Estimated by a model fitted to DFT

We ran surrogate HSE06 on the (Te_O + Al_Sn) complex in cassiterite (stannic oxide) and found that its binding energy (positive if they attract) (Al_Sn(+1) + Te_O(+4) → Al_Sn–Te_O(+5)) is 4.05 eV.
We ran surrogate HSE06 on the (W_Zr + F_O) complex in monoclinic zirconium oxide (remark: shallow levels aren't counted) and found that its transition level above valence band (0/-1) is 5.05 eV.
When Ni diffusing interstitially in ordered zinc blende SiGe (q=+2) is calculated with ML-r2SCAN, the migration barrier is 0.62 eV.
When the (Na_i + Be_Ti) complex in anatase titania in I41/amd is calculated with ML-predicted HSE06 (remark: shallow levels aren't counted), the transition level above valence band (+2/+1) is 0.67 eV.